Estimates, from a fitted model

Each compound, then its ML-estimated formation enthalpy [eV/atom]
UPbS2O8 = -1.99
U3Mo = -0.03
AmF3 = -4.10
HgPuO3 = -2.30
LiUO3 = -3.18
ZrTh = -0.09
NpH5 = -0.30
Al3Np2 = -0.35
Ce0.11Th0.89Se2 = -1.96
Th5Ge3 = -0.77
Th3Pb = -0.34